Surrogate-model predictions

Formula & Functional & Remark & Work of separation [J/m²] \\
\hline
Pm-3m Sr3SnO (110) on top of F-43m CdTe (110) & ML-r2SCAN+rVV10 & this method failed a lab check: work of separation & 0.9 \\
Pnma Cr3C2(001) on P-62m TaN(10-10) & ML-r2SCAN+rVV10 & - & 5.66 \\
Pm-3m Ti3InN(100) on P63mc CdSe(10-10) & ML-r2SCAN+rVV10 & this method failed a lab check: work of separation & 1.64 \\
P6/mmm VB2 (10-11) on top of Cmcm VB (001) & ML-r2SCAN+rVV10 & - & 7.03 \\
P-6m2 NbN (10-10) on top of P63/mmc WSe2 (0001) & ML-r2SCAN+rVV10 & this method failed a lab check: work of separation & 0.45 \\
AgMg(110) on PdSi(111) (MnP structure) & ML-r2SCAN+rVV10 & this method has passed no lab check, and failed one on pairs that react & 2.18 \\
Fd-3m ScNi2(111) on R-3m CuGaO2(01-12) & ML-r2SCAN+rVV10 & this method failed a lab check: work of separation & 2.31 \\
P63/mmc Be (10-11) on top of Pm-3n V3Si (100) & ML-r2SCAN+rVV10 & - & 3.49 \\
P63/mmc Ru (10-11) on top of P4/mmm FePt (001) & ML-r2SCAN+rVV10 & - & 5.26 \\
Pm-3m Sr3SnO (100) on top of P63/mmc Er (0001) & ML-r2SCAN+rVV10 & - & 1.62 \\
P213 CoSi (110) on top of I-42d AgAlTe2 (110) & ML-r2SCAN+rVV10 & this method failed a lab check: work of separation & 1.13 \\
Na (110)–corundum-type Ga2O3 (11−20) interface & ML-r2SCAN+rVV10 & this method failed a lab check: a work of adhesion's change between two substrates & 1.3 \\
Pm-3m YMg (110) on top of Cmcm YGe (001) & ML-r2SCAN+rVV10 & - & 1.97 \\
P63/mmc Nb2AlC (0001) on top of Pm-3m ErMg (100) & ML-r2SCAN+rVV10 & - & 3.15 \\
R-3m LiPb (01-12) on top of Pm-3m Pd3Sn (111) & ML-r2SCAN+rVV10 & - & 1.73 \\
Fd-3m LaRu2 (100) on top of Pbca PdSe2 (001) & ML-r2SCAN+rVV10 & this method failed a lab check: work of separation & 2.81 \\